Estimates, from a fitted model

Columns: ML-estimated band gap [eV]; ML-estimated Debye characteristic temperature [kelvins]; ML-estimated shear modulus G [GPa]; ML-estimated coefficient of thermal conductivity [W/(m K)]
Mg0.34Mn0.66GeN2 is 2.69, 558, 77, 8.7
AlCl0.92Br0.08O is 7.05, 414, 32.5, 5.7
Ag13P4N10Cl3 is 2.22, 208, 18.8, 0.89
Tl6PbSe3S6 is 1.17, 139, 11.2, 0.382
Tl4Pb0.99Al0.01Te3 is 0.20, 121, 15.6, 0.499
LiNb0.14Ta0.86O3 is 4.24, 494, 80, 3.62
SbCSCl4O is 3.36, 150, 4.94, 0.88
BiAsSe3 is 0.85, 179, 17.4, 0.62
K3As2I9 is 2.00, 121, 6.3, 0.357
Te1.4Ba0.6V2O7 is 2.19, 327, 32.9, 1.30
NaGaS6Se2 (P21, no. 4) is 2.37, 200, 9.0, 1.04
CeV2BiSe8 is 0.43, 187, 18.1, 0.75
Na0.5Li0.5AuF6 is 3.00, 228, 13.8, 1.42
CaGaInS4 is 3.23, 270, 20.6, 1.45
LiSi2Sb3 is 0.95, 254, 21.6, 9.4
TlAsPbS4 is 1.77, 159, 11.2, 0.62